Q: What does ML-r²SCAN+rVV10 give for a monoclinic S₅As₁₂Se₅(001) slab (P2₁/m)?
A: The specific surface energy is 0.15 J/m^2.

Q: What does ML-r²SCAN give for an orthorhombic Sc₂Si(001) slab (Fddd)?
A: The specific surface energy is 1.47 J/m^2.